ML-r2SCAN with hybrid band edges predicts that the Si₀.₆Hf₀.₄O₁.₇₁N₀.₁₉–SiGe₃ interface (remark: a learned potential made the glass; this method failed a lab check) has an electron barrier height of 2.95 eV. ML-r2SCAN with hybrid band edges gives the Ga₂Ti₂O₇–AlGaAs₂ interface (remark: a learned potential made the glass; this method failed a lab check) an electron barrier height of 0.20 eV. ML-r2SCAN with hybrid band edges predicts that amorphous Ra2Al2O5 on 4H-SiC (remark: a learned potential made the glass; this method failed a lab check) has an electron barrier height of 0.48 eV. ML-r2SCAN with hybrid band edges predicts that the P₀.₇Ga₀.₃O₂.₂–4H-SiC interface (remark: a learned potential made the glass; this method failed a lab check) has an electron barrier height of 3.22 eV. ML-r2SCAN with hybrid band edges predicts that amorphous La0.6Si0.4O1.24N0.31 on GaN (remark: a learned potential made the glass; this method failed a lab check) has an electron barrier height of 2.02 eV. ML-r2SCAN with hybrid band edges predicts that the Ti₂Y₂O₇–GaN interface (remark: a learned potential made the glass; this method failed a lab check) has an electron barrier height of 1.06 eV. ML-r2SCAN with hybrid band edges predicts that the BaZrO₃–AlGaAs₂ interface (remark: a learned potential made the glass; this method failed a lab check) has an electron barrier height of 1.12 eV. ML-r2SCAN with hybrid band edges gives amorphous Ge0.9Ta0.1O0.7N0.3 on GaN (remark: a learned potential made the glass; this method failed a lab check) an electron barrier height of 0.72 eV. ML-r2SCAN with hybrid band edges gives the Ba₀.₈Ga₀.₂O₁.₂₉Ti₀.₁₄–GaN interface (remark: a learned potential made the glass; this method failed a lab check) an electron barrier height of 1.25 eV. ML-r2SCAN with hybrid band edges predicts that the Ta₀.₉Si₀.₁O₂.₄₅–GaN interface (remark: a learned potential made the glass; this method failed a lab check) has an electron barrier height of 1.33 eV. ML-r2SCAN with hybrid band edges predicts that the Y₀.₆Si₀.₄O₁.₇–single-layer MoS₂ interface (remark: a learned potential made the glass; this method failed a lab check) has an electron barrier height of 3.17 eV. ML-r2SCAN with hybrid band edges predicts that the MgO–InSb interface (remark: a learned potential made the glass; this method failed a lab check) has an electron barrier height of 2.80 eV.